To the reader: each result here is what a machine-learned model estimates the named functional would give, not a calculation or measurement. Some random noise has been added.

Using ML-predicted r2SCAN, we find that the work of separation (relaxed, with the impurity staying on whichever surface gives the lower energy) for La(111) on CrB-type VB(101) with 13.8 atoms of Mg per square nanometre between them (remark: not checked against measurements) is 1.60 J/m².
Question: For the Co(0001)/VB(111) (CrB structure) interface with H at an areal density of 7.2 nm^-2 (remark: this method has passed no lab check, and failed one on pairs that react), what is the separation energy per unit area (after relaxation, impurity kept on the side that minimizes the energy) in ML-predicted r2SCAN+rVV10? Answer: about 3.6 J/m2.
The ML-predicted r2SCAN+rVV10 value of the interfacial work of separation for an overlayer of Ni(111) on ZrO2(001) (tetragonal zirconia structure) with a sheet density of 9.0e14 Cr atoms per cm² at the buried interface (remark: this method failed a lab check: a work of adhesion's change between two substrates) is 2.0 J/m².
The ML-predicted HSE06 prediction for the neutral-pair binding energy of germanium containing the Y_Ge substitutional defect and a single Si atom replacing Ge as nearest neighbours is about 0.3 eV.
We consider an interface between Na (bcc) and Ge(111) containing a single W interstitial (remark: an idealized interface), for which the ML-predicted r2SCAN segregation energy per atom (most stable interface position minus a position inside the semiconductor) is about -1.8 eV.
